Formula & Theory & Remark & Work of adhesion W$_{ad}$ for rigid separation [J/m^2] \\
\hline
crystalline Tc$_{3}$TaN$_{4}$/a-HfO$_{2}$, with 7 interfacial O atoms per nm² & ML-DFT (r2SCAN) & a learned potential made the glass & 3.63 \\
crystalline Ti$_{3}$AlC$_{4}$/a-Al$_{2}$O$_{3}$, with 4.5 interfacial O atoms per nm² & ML-DFT (r2SCAN) & a learned potential made the glass & 2.87 \\
Sn$_{3}$Ru/a-HfO$_{2}$ & ML-DFT (r2SCAN) & a learned potential made the glass & 0.37 \\
crystalline Nb$_{3}$ZrN$_{4}$/a-ZrO$_{2}$ & ML-DFT (r2SCAN) & a learned potential made the glass & 2.32 \\
crystalline MnRh/a-ZrO$_{2}$, with 2 interfacial O atoms per nm² & ML-DFT (r2SCAN) & a learned potential made the glass & 2.45 \\
crystalline Hf on amorphous SiO2 & ML-DFT (r2SCAN) & a learned potential made the glass & 3.34 \\
Pt3Tc on amorphous HfO2 & ML-DFT (r2SCAN) & a learned potential made the glass & 1.91 \\
Al$_{3}$Pt/a-HfO$_{2}$ & ML-DFT (r2SCAN) & a learned potential made the glass & 2.19 \\
CaTc/a-SiO$_{2}$ & ML-DFT (r2SCAN) & a learned potential made the glass & 2.39 \\
Ni$_{3}$Ir/a-Al$_{2}$O$_{3}$, with 4.5 interfacial O atoms per nm² & ML-DFT (r2SCAN) & a learned potential made the glass & 1.99 \\
crystalline Zr3TiN4 on amorphous Al2O3 & ML-DFT (r2SCAN) & a learned potential made the glass & 1.63 \\
crystalline MoOs/a-HfSiO$_{4}$ & ML-DFT (r2SCAN) & a learned potential made the glass & 1.75 \\
Zr$_{3}$Ta/a-SiO$_{2}$ & ML-DFT (r2SCAN) & a learned potential made the glass & 3.16 \\
LaV/a-HfO$_{2}$ & ML-DFT (r2SCAN) & a learned potential made the glass & 3.10 \\
SbCu/a-ZrO$_{2}$ & ML-DFT (r2SCAN) & a learned potential made the glass & 0.26 \\
crystalline Ta$_{3}$Ti/a-HfO$_{2}$, with 7 interfacial O atoms per nm² & ML-DFT (r2SCAN) & a learned potential made the glass & 2.77 \\
Hf$_{3}$Ag/a-SiO$_{2}$ & ML-DFT (r2SCAN) & a learned potential made the glass & 1.94 \\
crystalline Tc$_{3}$OsC$_{4}$/a-Al$_{2}$O$_{3}$, with 2 interfacial O atoms per nm² & ML-DFT (r2SCAN) & a learned potential made the glass & 1.90 \\
crystalline Nb3TaN4 on amorphous Al2O3 & ML-DFT (r2SCAN) & a learned potential made the glass & 0.96 \\
crystalline Tl$_{3}$Pb/a-ZrO$_{2}$ & ML-DFT (r2SCAN) & a learned potential made the glass & 0.29 \\
crystalline Ta$_{3}$MoN$_{4}$/a-ZrO$_{2}$ & ML-DFT (r2SCAN) & a learned potential made the glass & 1.45 \\
crystalline Zr3TiN4 on amorphous ZrO2 with 2 O/nm² between them & ML-DFT (r2SCAN) & a learned potential made the glass & 4.26 \\
Lu3Cd on amorphous SiO2 & ML-DFT (r2SCAN) & a learned potential made the glass & 2.92 \\
Nb$_{3}$Mo/a-Al$_{2}$O$_{3}$ & ML-DFT (r2SCAN) & a learned potential made the glass & 2.71 \\
Mn$_{3}$Zr/a-HfO$_{2}$ & ML-DFT (r2SCAN) & a learned potential made the glass & 3.32 \\
largely disordered HfPb/a-Al$_{2}$O$_{3}$ & ML-DFT (r2SCAN) & a learned potential made the glass & 1.49 \\
crystalline WVC$_{2}$/a-ZrO$_{2}$, with 4.5 interfacial O atoms per nm² & ML-DFT (r2SCAN) & a learned potential made the glass & 3.20 \\
Fe$_{3}$Pb/a-ZrO$_{2}$ & ML-DFT (r2SCAN) & a learned potential made the glass & 0.29 \\
Pb$_{3}$Ta/a-ZrO$_{2}$ & ML-DFT (r2SCAN) & a learned potential made the glass & 0.37 \\
HfSn/a-SiO$_{2}$ & ML-DFT (r2SCAN) & a learned potential made the glass & 0.46 \\
Ba3Re on amorphous Al2O3 & ML-DFT (r2SCAN) & a learned potential made the glass & 2.32 \\
AlMo/a-HfSiO$_{4}$, with 2 interfacial O atoms per nm² & ML-DFT (r2SCAN) & a learned potential made the glass & 1.45 \\